Surrogate-model predictions

Crystal  Case  Method  Migration barrier [eV]
zinc-blende ZnS  diffusion of zinc-site strontium via zinc vacancies, charge state -2  ML-DFT (r2SCAN)  1.71